# Output of a DFT surrogate for known or invented materials

Calculations on AcRuO3 (Pm-3m) with ML-r2SCAN meta-GGA yield a formation energy per atom of -2.31 eV/atom.